Surrogate-model predictions

the Ti2GaC(0001) [P6_3/mmc]/Ti2O3(0001) [R-3c] interface was studied in ML-r2SCAN+rVV10, where its ideal work of separation equals 3.4 J m⁻².
the Zr2Se(100) [Pnnm]/Th2N2Te(101) [I4/mmm] interface was studied in ML-r2SCAN+rVV10 (remark: this method failed a lab check: work of separation), where its ideal work of separation equals 0.8 J m⁻².
the LiTl(111) [Pm-3m]/TbN(100) [Fm-3m] interface was studied in ML-r2SCAN+rVV10 (remark: this method failed a lab check: work of separation), where its ideal work of separation equals 1.1 J m⁻².
Within ML-r2SCAN+rVV10, the Nb3B4(001) [Immm]/TaC(100) [Fm-3m] interface is found to have an ideal work of separation of 5.3 J m⁻².
Within ML-r2SCAN+rVV10, Ce(111) deposited on berlinite-structured AlPO4(10−12) (remark: this method failed a lab check: a work of adhesion's change between two substrates) is found to have an ideal work of separation of 1.7 J m⁻².
Within ML-r2SCAN+rVV10, Na(110) deposited on tugarinovite-structured WO2(111) (remark: this method has passed no lab check, and failed one on pairs that react) is found to have an ideal work of separation of 1.1 J m⁻².
the InTe(100) [Fm-3m]/LaGa2(0001) [P6/mmm] interface was studied in ML-r2SCAN+rVV10, where its ideal work of separation equals 2 J m⁻².
Within ML-r2SCAN+rVV10, the LaPb3(100) [Pm-3m]/GaGeTe(0001) [R-3m] interface (remark: this method failed a lab check: work of separation) is found to have an ideal work of separation of 0.6 J m⁻².
the SnO2(101) [P4_2/mnm]/Sr4P2O(101) [I4/mmm] interface was studied in ML-r2SCAN+rVV10, where its ideal work of separation equals 1.7 J m⁻².
Within ML-r2SCAN+rVV10, the Gd3NbO7(111) [Cmcm]/FeAs2(010) [Pnnm] interface is found to have an ideal work of separation of 0.8 J m⁻².
P63/mmc CrSb(0001) on Fm-3m Co(111) was studied in ML-r2SCAN+rVV10, where its ideal work of separation equals 3.5 J m⁻².
the Nb5Si3(110) [I4/mcm]/AgCoO2(0001) [P6_3/mmc] interface was studied in ML-r2SCAN+rVV10 (remark: this method failed a lab check: work of separation), where its ideal work of separation equals 3 J m⁻².
the CaCl2(100) [Pnnm]/SrZn2As2(10-11) [P-3m1] interface was studied in ML-r2SCAN+rVV10, where its ideal work of separation equals 0.3 J m⁻².
Within ML-r2SCAN+rVV10, the MoO2(010) [P2_1/c]/Y2C(0001) [R-3m] interface is found to have an ideal work of separation of 3.3 J m⁻².
the ZnSnF6(11-20) [R-3]/PbO(100) [Pbcm] interface was studied in ML-r2SCAN+rVV10, where its ideal work of separation equals 0.4 J m⁻².